Surrogate-model predictions

[ML-r2SCAN+rVV10] RbYS2 (10-14) with a ScGe (010) overlayer (remark: this method failed a lab check: work of separation): work of separation W_sep = 0.94 J/m²
[ML-r2SCAN+rVV10] ScPtSb (110) with a LaCuO3 (10-14) overlayer (remark: this method failed a lab check: work of separation): work of separation W_sep = 3 J/m²
[ML-r2SCAN+rVV10] KInTe2 (110) with a TiSi2 (001) (Cmcm) overlayer (remark: this method failed a lab check: work of separation): work of separation W_sep = 0.89 J/m²
[ML-r2SCAN+rVV10] K2PdCl6 (111) with an As (0001) overlayer (remark: this method failed a lab check: work of separation): work of separation W_sep = 0.35 J/m²
[ML-r2SCAN+rVV10] Fe (110) with a LiTl (110) overlayer: work of separation W_sep = 2.26 J/m²
[ML-r2SCAN+rVV10] Ni3Sn4 (001) with a WSi2 (001) overlayer: work of separation W_sep = 2.45 J/m²
[ML-r2SCAN+rVV10] Mg2Sn (110) with a Pb (111) overlayer (remark: this method failed a lab check: work of separation): work of separation W_sep = 0.96 J/m²
[ML-r2SCAN+rVV10] Pm-3n Nb3Pt(111) on Fm-3m La(100): work of separation W_sep = 3.22 J/m²